Surrogate-model predictions

AlB2-type ThNi2 (10-10)/cubic barium telluride (100) stack; surrogate r²SCAN+rVV10 (remark: this method failed a lab check: work of separation); work of separation 1.22 J/m²
rhombohedral SmSI (0001)/cubic lead selenide (111) stack; surrogate r²SCAN+rVV10; work of separation 0.26 J/m²
tetragonal tantalum phosphide (103)/hexagonal cadmium selenide (10-10) stack; surrogate r²SCAN+rVV10 (remark: this method failed a lab check: work of separation); work of separation 0.66 J/m²
cubic cesium auride (110)/cubic barium stannate (110) stack; surrogate r²SCAN+rVV10; work of separation 0.98 J/m²
fcc rhodium (111)/tetragonal BaCu2O2 (100) stack; surrogate r²SCAN+rVV10 (remark: this method failed a lab check: work of separation); work of separation 1.61 J/m²
orthorhombic silicon diselenide (010)/trigonal Hf2N2S (0001) stack; surrogate r²SCAN+rVV10; work of separation 0.25 J/m²
tetragonal yttrium disilicide (001)/cubic Co2MnGa (100) stack; surrogate r²SCAN+rVV10; work of separation 4.81 J/m²
tetragonal CuAu (101)/zinc-blende beryllium telluride (110) stack; surrogate r²SCAN+rVV10 (remark: this method failed a lab check: work of separation); work of separation 0.87 J/m²
NaTl-type LiGa (100)/tetragonal trinickel phosphide (100) stack; surrogate r²SCAN+rVV10; work of separation 2.92 J/m²
cubic AuZn (110)/hexagonal Mo2GaC (0001) stack; surrogate r²SCAN+rVV10; work of separation 3.77 J/m²
hexagonal tungsten mononitride (10-10)/cubic MgAu (110) stack; surrogate r²SCAN+rVV10; work of separation 1.35 J/m²
trigonal CaMg2Bi2 (10-11)/rhombohedral bismuth selenide (0001) stack; surrogate r²SCAN+rVV10; work of separation 0.34 J/m²
P4/nmm PrOI(001) on Fm-3m CsF(110); surrogate r²SCAN+rVV10; work of separation 0.16 J/m²
rutile iridium oxide (110)/orthorhombic phosphorus (010) stack; surrogate r²SCAN+rVV10 (remark: this method failed a lab check: work of separation); work of separation 1.37 J/m²
tetragonal germanium dioxide (101)/corundum-type Mg4Nb2O9 (0001) stack; surrogate r²SCAN+rVV10; work of separation 1.04 J/m²
orthorhombic antiperovskite Sr3SiO (100)/cubic potassium zinc fluoride (110) stack; surrogate r²SCAN+rVV10; work of separation 0.82 J/m²